Rough figures, taken from calculations and perturbed at random

Si-I, O–Sn defect pair ($\mathrm{O_{i}}$–$\mathrm{Sn_{Si}}$) by approximate hybrid DFT (HSE06) → pairing energy (positive if bound) for neutral defects -0.15 eV
cubic Sc$_2$O$_3$, vacancy–N defect pair ($\mathrm{V_{Sc}}$–$\mathrm{N_{O}}$) by approximate hybrid DFT (HSE06) → pairing energy (positive if bound) for E$_F$ at the CBM -1.62 eV